Machine-learning estimates, not calculations

Cu(001) on top of BaF2(111) (fluorite structure) was studied in ML-estimated r²SCAN+rVV10 (remark: this method failed a lab check: a work of adhesion's change between two substrates), where its work of separation equals 0.52 J/m².
I4/mcm Ta2B(001) on Imm2 Cu2GeTe3(010) was studied in ML-estimated r²SCAN+rVV10, where its work of separation equals 2.58 J/m².
Within ML-estimated r²SCAN+rVV10, Re(0001) on top of VSi-terminated V3Si(001) (A15 structure) (remark: this method has passed no lab check, and failed one on pairs that react) is found to have a work of separation of 5.53 J/m².
Within ML-estimated r²SCAN+rVV10, the Nb2Se9(001) [P-1]/SrHCl(001) [P4/nmm] interface is found to have a work of separation of 0.19 J/m².
Pm-3n V3Ge(100) on Fm-3m Ni(100) was studied in ML-estimated r²SCAN+rVV10, where its work of separation equals 5.06 J/m².
the Sn(100) [I41/amd]/Ni2Ge(001) [Pnma] interface was studied in ML-estimated r²SCAN+rVV10, where its work of separation equals 3.01 J/m².
the V(100) [Im-3m]/NaScO2(10-14) [R-3m] interface was studied in ML-estimated r²SCAN+rVV10 (remark: this method failed a lab check: work of separation), where its work of separation equals 1.12 J/m².
Within ML-estimated r²SCAN+rVV10, the LuS(100) [Fm-3m]/ZrO2(100) [P42/nmc] interface (remark: this method failed a lab check: work of separation) is found to have a work of separation of 1.37 J/m².
Within ML-estimated r²SCAN+rVV10, the Ti3O(10-10) [P-31c]/HoTl(111) [Pm-3m] interface is found to have a work of separation of 2.79 J/m².
the MgAg(100) [Pm-3m]/Mo2B(211) [I4/mcm] interface was studied in ML-estimated r²SCAN+rVV10, where its work of separation equals 2.59 J/m².
Pd(001) on top of TaN(110) (rock salt structure) was studied in ML-estimated r²SCAN+rVV10 (remark: this method has passed no lab check, and failed one on pairs that react), where its work of separation equals 4.06 J/m².
the MgAg(100) [Pm-3m]/PdCoO2(01-12) [R-3m] interface was studied in ML-estimated r²SCAN+rVV10, where its work of separation equals 2.39 J/m².
Within ML-estimated r²SCAN+rVV10, Pm-3m LaPd3(100) on Cmcm ZrSi(010) is found to have a work of separation of 3.74 J/m².
Sc(0001) on Sc-ended ScB2(11−21) (aluminium diboride structure) was studied in ML-estimated r²SCAN+rVV10 (remark: this method has passed no lab check, and failed one on pairs that react), where its work of separation equals 2.41 J/m².
Within ML-estimated r²SCAN+rVV10, the TmAu(110) [Pm-3m]/Bi2O2Se(103) [I4/mmm] interface (remark: this method failed a lab check: work of separation) is found to have a work of separation of 2.23 J/m².
Fm-3m AgBr(100) on F-43m GaSb(100) was studied in ML-estimated r²SCAN+rVV10, where its work of separation equals 0.67 J/m².
the MoTe2(001) [P21/m]/AgI(111)B [F-43m] interface was studied in ML-estimated r²SCAN+rVV10 (remark: this method failed a lab check: work of separation), where its work of separation equals 0.23 J/m².
Fm-3m Al(111) on P3121 GaPO4(10-12) was studied in ML-estimated r²SCAN+rVV10 (remark: this method failed a lab check: work of separation), where its work of separation equals 1.66 J/m².
Fm-3m Cu(100) on P42/mmc PtS(112) was studied in ML-estimated r²SCAN+rVV10 (remark: this method failed a lab check: work of separation), where its work of separation equals 2.36 J/m².
P6/mmm YB2(10-11) on P4132 Mo3Al2C(110) was studied in ML-estimated r²SCAN+rVV10, where its work of separation equals 3.92 J/m².
the Mo3Si(111) [Pm-3n]/Pr2O2S(0001) [P-3m1] interface was studied in ML-estimated r²SCAN+rVV10 (remark: this method failed a lab check: work of separation), where its work of separation equals 2.26 J/m².
Within ML-estimated r²SCAN+rVV10, the Fe(110) [Im-3m]/BiPO4(0001) [P3121] interface (remark: this method failed a lab check: work of separation) is found to have a work of separation of 1.27 J/m².
Within ML-estimated r²SCAN+rVV10, the Mo3Si(110) [Pm-3n]/Co(110) [Fm-3m] interface is found to have a work of separation of 5.04 J/m².
Rh(111) on top of Ta2O5(100) (B-type pentoxide structure) was studied in ML-estimated r²SCAN+rVV10 (remark: this method failed a lab check: a work of adhesion's change between two substrates), where its work of separation equals 1.25 J/m².
the Mo2GaC(0001) [P63/mmc]/W2C(010) [Pbcn] interface was studied in ML-estimated r²SCAN+rVV10, where its work of separation equals 5.55 J/m².
Within ML-estimated r²SCAN+rVV10, the Cu2WS4(001) [I-42m]/Y3TaO7(010) [C2221] interface is found to have a work of separation of 0.53 J/m².
Within ML-estimated r²SCAN+rVV10, the Sr3As4(110) [Fdd2]/ZnAl2Te4(100) [I-4] interface is found to have a work of separation of 0.82 J/m².
Within ML-estimated r²SCAN+rVV10, the Sc5Si3(0001) [P63/mcm]/CdAs2(100) [I4122] interface (remark: this method failed a lab check: work of separation) is found to have a work of separation of 2.31 J/m².
Within ML-estimated r²SCAN+rVV10, Pm-3m TbZn(100) on Fm-3m HfC(100) is found to have a work of separation of 2.49 J/m².
the PbClF(001) [P4/nmm]/SrAs(10-10) [P-62m] interface was studied in ML-estimated r²SCAN+rVV10, where its work of separation equals 0.94 J/m².
Im-3m Fe(100) on Im-3m V(100) was studied in ML-estimated r²SCAN+rVV10, where its work of separation equals 6.3 J/m².
Within ML-estimated r²SCAN+rVV10, P-4m2 Ga2AsP(112) [zincblende (110)] on Cc Ga2Se3(010) is found to have a work of separation of 1.32 J/m².